ML-DFT-r2SCAN gives ZnMn4Co5 [P4/mmm] a unscreened plasma energy of free electrons of 3.66 eV. ML-DFT-r2SCAN gives ScCo2Ge2 [I4/mmm] a unscreened plasma energy of free electrons of 3.61 eV. ML-DFT-r2SCAN predicts that Sr4OIn12 [Im-3m, no. 229] has a unscreened plasma energy of free electrons of 4.29 eV. ML-DFT-r2SCAN predicts that TbNiPdPt [P6_3/mmc, no. 194] has a unscreened plasma energy of free electrons of 3.42 eV. ML-DFT-r2SCAN gives La3ZnAu8 [R3m, no. 160] a unscreened plasma energy of free electrons of 3.14 eV. ML-DFT-r2SCAN predicts that Tm3Al2Ge2Mo3C6 [Pnma, no. 62] has a unscreened plasma energy of free electrons of 2.39 eV. ML-DFT-r2SCAN gives Sr2Ag4ZnSc3 [P-4m2, no. 115] a unscreened plasma energy of free electrons of 3.09 eV. ML-DFT-r2SCAN predicts that Ca2Si3NiGe [Amm2, no. 38] has a unscreened plasma energy of free electrons of 4.45 eV. ML-DFT-r2SCAN gives Sc3NbC4 [Cmmm, no. 65] a unscreened plasma energy of free electrons of 4.36 eV. ML-DFT-r2SCAN gives ordered SrSi0.5Ge1.5TcNi [P-6, no. 174] a unscreened plasma energy of free electrons of 2.74 eV. ML-r2SCAN+rVV10 gives Y4PtOSe2 [Pmn2_1, no. 31] a unscreened plasma energy of free electrons of 2.09 eV. ML-DFT-r2SCAN predicts that Se2MnCu [P4/mmm, no. 123] has a unscreened plasma energy of free electrons of 4.10 eV. ML-DFT-r2SCAN gives Ca2Mg6Ag20Hg2Rh5 [I-4m2, no. 119] a unscreened plasma energy of free electrons of 4.11 eV. ML-DFT-r2SCAN gives Ba2Gd6GaB [C2/m, no. 12] a unscreened plasma energy of free electrons of 1.55 eV. ML-DFT-r2SCAN predicts that YPtCuSn2 [I-4m2, no. 119] has a unscreened plasma energy of free electrons of 5.31 eV. ML-DFT-r2SCAN predicts that Co6SiGe3Mo9Pd3 [P4/mmm, no. 123] has a unscreened plasma energy of free electrons of 3.30 eV. ML-DFT-r2SCAN predicts that Zr4NiCo3 [P4/mmm] has a unscreened plasma energy of free electrons of 4.20 eV. ML-DFT-r2SCAN gives Ta3Mo2B6 [Cmmm] a unscreened plasma energy of free electrons of 5.44 eV. ML-DFT-r2SCAN predicts that Nb4FeSi [P4/mcc, no. 124] has a unscreened plasma energy of free electrons of 2.17 eV. ML-DFT-r2SCAN predicts that YTi6Si2Ge4 [I41/amd] has a unscreened plasma energy of free electrons of 2.20 eV. ML-DFT-r2SCAN predicts that ScMg3Ca2 [C2/m, no. 12] has a unscreened plasma energy of free electrons of 3.41 eV. ML-DFT-r2SCAN predicts that Sc5SiSe5 [C2/m, no. 12] has a unscreened plasma energy of free electrons of 2.83 eV. ML-DFT-r2SCAN gives Zr3Mn6Cu2B18Mo6 [C2/m, no. 12] a unscreened plasma energy of free electrons of 2.28 eV. ML-DFT-r2SCAN gives Yb6Ti23 [Fm-3m, no. 225] a unscreened plasma energy of free electrons of 1.33 eV. ML-DFT-r2SCAN gives NdIrSi3 [I4mm, no. 107] a unscreened plasma energy of free electrons of 4.14 eV. ML-DFT-r2SCAN predicts that ordered LaAu2Ga1.5In0.5 [P-4m2, no. 115] has a unscreened plasma energy of free electrons of 5.02 eV. ML-DFT-r2SCAN gives MgNiAl2 [R-3m, no. 166] a unscreened plasma energy of free electrons of 5.44 eV. ML-DFT-r2SCAN predicts that Zn3Cu3Pt4 [P4/mmm, no. 123] has a unscreened plasma energy of free electrons of 6.08 eV. ML-DFT-r2SCAN predicts that FePd4Pt4 [I4/mmm, no. 139] has a unscreened plasma energy of free electrons of 5.86 eV. ML-DFT-r2SCAN gives CuSc [P6/mmm, no. 191] a unscreened plasma energy of free electrons of 3.67 eV. ML-DFT-r2SCAN predicts that Ba2InAu4Zn3 [R-3, no. 148] has a unscreened plasma energy of free electrons of 3.82 eV. ML-DFT-r2SCAN predicts that BaMgAs6Pd8 [P4/mmm] has a unscreened plasma energy of free electrons of 4.07 eV.